{"formula": "Hf1 Pd4 Pt1 Zn2", "sg": "P4/mmm, no. 123", "xc": "ML-r²SCAN", "lowest plasma frequency [eV]": 2.83}
{"formula": "As2 Co1 Rh1 Sr4", "sg": "Pm, no. 6", "xc": "ML-r²SCAN", "lowest plasma frequency [eV]": 0.37}
{"formula": "C4 Cr1 Ti3", "sg": "P6₃/mmc, no. 194", "xc": "ML-r²SCAN", "lowest plasma frequency [eV]": 1.42}
{"formula": "Ag1 Ba2 In4 Ni1", "sg": "Amm2, no. 38", "xc": "ML-r²SCAN", "lowest plasma frequency [eV]": 3.17}
{"formula": "Ba4 Bi8 Cl1 Ir6 Pd1", "sg": "C2, no. 5", "xc": "ML-r²SCAN+rVV10", "lowest plasma frequency [eV]": 1.34}
{"formula": "Au4 Ca1 Mg2 Y1", "sg": "P4/mmm, no. 123", "xc": "ML-r²SCAN", "lowest plasma frequency [eV]": 6.40}
{"formula": "In1 Rh3 Y2", "sg": "P3̄m1, no. 164", "xc": "ML-r²SCAN", "lowest plasma frequency [eV]": 2.71}
{"formula": "Au1 Ba4 N2 Sb1", "sg": "P6̄m2, no. 187", "xc": "ML-r²SCAN", "lowest plasma frequency [eV]": 0.27}
{"formula": "Ni3 Pt4 Ta2", "sg": "P6̄m2, no. 187", "xc": "ML-r²SCAN", "lowest plasma frequency [eV]": 2.27}
{"formula": "Y11Co4In9", "sg": "Cmmm", "xc": "ML-r²SCAN", "lowest plasma frequency [eV]": 1.23}
{"formula": "La3Ag3Al", "sg": "C2/m", "xc": "ML-r²SCAN", "lowest plasma frequency [eV]": 1.94}
{"formula": "Zr2MnNbAl2NiIr", "sg": "P-1", "xc": "ML-r²SCAN", "lowest plasma frequency [eV]": 1.50}
{"formula": "Gd1 Pd1 Zn1", "sg": "P6̄2m, no. 189", "xc": "ML-r²SCAN", "lowest plasma frequency [eV]": 2.90}
{"formula": "Ca2AuSn", "sg": "Amm2", "xc": "ML-r²SCAN", "lowest plasma frequency [eV]": 1.94}
{"formula": "In3 S2", "sg": "Fdd2, no. 43", "xc": "ML-r²SCAN+rVV10", "lowest plasma frequency [eV]": 1.59}
{"formula": "S3 Se2 Te1 Y6", "sg": "C2/m, no. 12", "xc": "ML-r²SCAN+rVV10", "lowest plasma frequency [eV]": 2.02}
{"formula": "Li1 Sr5 Ti3", "sg": "P6₃/mcm, no. 193", "xc": "ML-r²SCAN", "lowest plasma frequency [eV]": 0.94}
{"formula": "Al5 Au3 Y2", "sg": "Cmc2₁, no. 36", "xc": "ML-r²SCAN", "lowest plasma frequency [eV]": 1.63}
{"formula": "Ba8Sr2In2Cu5Ag3", "sg": "Ibam", "xc": "ML-r²SCAN", "lowest plasma frequency [eV]": 1.48}
{"formula": "Al2 Ir5 Mg1", "sg": "Pmna, no. 53", "xc": "ML-r²SCAN", "lowest plasma frequency [eV]": 2.57}
{"formula": "Li1 Pt6 Zn1", "sg": "P4/mmm, no. 123", "xc": "ML-r²SCAN", "lowest plasma frequency [eV]": 6.01}
{"formula": "ScPuAg", "sg": "C2/m", "xc": "ML-r²SCAN", "lowest plasma frequency [eV]": 1.41}
{"formula": "Be1 Cu2 Te3", "sg": "P2₁/m, no. 11", "xc": "ML-r²SCAN+rVV10", "lowest plasma frequency [eV]": 1.09}
{"formula": "Al8 Fe3 Sr3", "sg": "Cm, no. 8", "xc": "ML-r²SCAN", "lowest plasma frequency [eV]": 1.49}
{"formula": "Mn1 Si1 Zr1", "sg": "Pnma, no. 62", "xc": "ML-r²SCAN", "lowest plasma frequency [eV]": 1.05}
{"formula": "Cu1 Ga2 Ni3", "sg": "C2/m, no. 12", "xc": "ML-r²SCAN", "lowest plasma frequency [eV]": 4.61}
{"formula": "Mn5 Rh1 Ti6", "sg": "Immm, no. 71", "xc": "ML-r²SCAN", "lowest plasma frequency [eV]": 3.98}
{"formula": "Pd6 Ru3 Sn17 Sr3", "sg": "P6̄m2, no. 187", "xc": "ML-r²SCAN", "lowest plasma frequency [eV]": 1.96}
{"formula": "Ca1 Mg1 Zn4", "sg": "P6/mmm, no. 191", "xc": "ML-r²SCAN", "lowest plasma frequency [eV]": 5.24}
{"formula": "O2 Ti1 V1", "sg": "C2/m, no. 12", "xc": "ML-r²SCAN+U", "lowest plasma frequency [eV]": 0.88}
{"formula": "Mn2 Rh3 Ti1", "sg": "Pmmm, no. 47", "xc": "ML-r²SCAN", "lowest plasma frequency [eV]": 2.55}
{"formula": "Pd2 Zn7", "sg": "Cmcm, no. 63", "xc": "ML-r²SCAN", "lowest plasma frequency [eV]": 5.52}